BaMnFeSi2 [I-4m2]; ML-DFT (r2SCAN); estimated band-gap energy: 0.00 eV
MgV2O3 [P-3m1]; ML-DFT (r2SCAN); estimated band-gap energy: 1.80 eV
K2NaTaS4 [P-1]; ML-r2SCAN+rVV10; estimated band-gap energy: 2.92 eV
Cs2Cr3YF12 [R-3m]; ML-DFT (r2SCAN); estimated band-gap energy: 0.00 eV
FeAlAg [R-3m]; ML-DFT (r2SCAN); estimated band-gap energy: 0.00 eV
Li3LaBi2Se6 [C2/m]; ML-r2SCAN+rVV10; estimated band-gap energy: 2.08 eV
SrNi2GeAs [I4mm]; ML-DFT (r2SCAN); estimated band-gap energy: 0.00 eV
NdMgB5O10 [P21/c]; ML-DFT (r2SCAN) (remark: 4f levels left out); estimated band-gap energy: 6.40 eV
Ba5SrCa5 [P-6m2]; ML-DFT (r2SCAN); estimated band-gap energy: 0.00 eV
Ba3Pt4Bi4 [Imm2]; ML-r2SCAN+rVV10; estimated band-gap energy: 0.00 eV
GdYV2O8 [I-4m2]; ML-DFT (r2SCAN); estimated band-gap energy: 3.31 eV
MoAs2Se2 [P3m1]; ML-r2SCAN+rVV10; estimated band-gap energy: 0.78 eV
HgP15 [P-1]; ML-r2SCAN+rVV10; estimated band-gap energy: 0.25 eV
Cu2Ge [Pnma]; ML-DFT (r2SCAN); estimated band-gap energy: 0.00 eV
Li2BaPbO4 [P-31m]; ML-DFT (r2SCAN); estimated band-gap energy: 1.93 eV
TiFeOsSi [F-43m]; ML-DFT (r2SCAN); estimated band-gap energy: 0.57 eV